ML estimates for known or invented materials (not calculations).

ML-r2SCAN+rVV10 gives the Ta(111)/single-layer GaTe junction a unrelaxed work of separation of 4.3 J/m².
ML-DD-RSH-CAM gives an As vacancy in InAl₂As₃ (Cc) (remark: further charges may be stable) a transition level above valence band (+1/0) of 1.1 eV.